Rough figures, taken from calculations and perturbed at random.

The table lists the approximate DFT (r2SCAN) E_seg,min for the K impurity in W at T = 700 K as -3.38 eV.
The ΔE vs. main interface site (Ge site, Si0.5Ge0.5 atomic layer 1) that approximate DFT (r2SCAN) assigns to an interfacial S_Ge or S_Si defect in the Si0.5Ge0.5/Si(001) heterostructure (impurity sheet density 1.69×10¹⁴ cm⁻²) (remark: the alloy is an ordered stand-in) is about 0.02 eV.
The approximate hybrid DFT (HSE06) value of the band offset shift (In0.5Ga0.5As − InP) for substitutional Bi on the As or P site at the In0.5Ga0.5As/InP(001) heterointerface (impurity sheet density 1.43×10¹⁴ cm⁻²) is 0.00 eV.
If you need the barrier to migration in the [0 0 1] direction for bromine interstitial migration in α-quartz GeO2 (q=+1), approximate DFT (r2SCAN) gives about 1.30 eV.
Method: approximate r²SCAN+rVV10; property: work per unit area to rigidly separate the interface; structure: the vanadium(110)/monolayer α-In2Se3 (tetrahedral indium down) contact (remark: the sheet didn't stay whole); value: 4.75 J/m².
According to approximate hybrid DFT (HSE06), the metastable (+/0) defect level above the top of the valence band for a phosphorus substitutional on nitrogen next to a cadmium substitutional on gallium in wurtzite GaN (No. 186) (remark: Cd_Ga–P_N can rearrange into a lower defect) equals about 0.4 eV.
The E_b (energy cost of separating the pair) for Fermi energy at the valence band edge that approximate hybrid DFT (HSE06) assigns to Be on Ga's site next to C on As's site in zinc-blende GaAs (F-43m) is -0.94 eV.
For reference, the approximate r²SCAN+rVV10 with HSE06 band edges ΔE_c (film relative to the substrate) for sodium fluoride (100) grown on HoAuSn(110) (remark: 4f levels left out) is 1.89 eV.
As for bromine interstitial migration in garnet Al5Y3O12 (q=+1), the E_mig for 3D diffusion with approximate DFT (r2SCAN) comes out at about 0.76 eV.
Note that the approximate hybrid DFT (HSE06) energy change on moving the impurity from bulk germanium to the interface for Cl_i at the Ge/Si(111) heterointerface (impurity sheet density 1.95×10¹⁴ cm⁻²) (remark: another sort of site lies lower) is about -0.01 eV.
This section concerns Zn on Al's site next to a vacancy of O in α-Al2O3 (R-3c), whose E_b (energy cost of separating the pair) for (Zn_{Al}-Va_{O})⁺ from Zn_{Al}⁻ + Va_{O}²⁺ in approximate DFT (r2SCAN) is 1.66 eV.
Using approximate r²SCAN (VASP, relaxed, k points: 6, spin orbit: False), we find that the bulk-to-site segregation energy for As for Si in plane 5 (site 1, with 4 Si as neighbours) at a contact of amorphous Pt0.50Si0.50 on Si, sample 3 is -0.7 eV.
Result for substitutional B on Si site 1 (1 Ti, 1 Ge and 3 Si neighbors) in plane 1 of the amorphous Ti0.50(Si,Ge)0.50/Si0.5Ge0.5 interface (sample 1), approximate r²SCAN (VASP, relaxed, k points: 4) level, electron SBH shift: 0.3 eV.
In this work, the E_b (energy cost of separating the pair) for (Va_{Be}-H_{i})⁻ from Va_{Be}²⁻ + H_{i}⁺ for interstitial hydrogen next to a vacant beryllium site in wurtzite BeO (No. 186) at the approximate PBE0 level is 3.9 eV.
According to approximate r²SCAN (VASP, relaxed), the bulk-to-site segregation energy for substitutional S_Si in the amorphous film of the a-Ti0.50(Si,Ge)0.50/Si0.5Ge0.5 contact (wide sample 4, site 18, neighbours: 7 Ti, 2 Ge) equals about -2.69 eV.
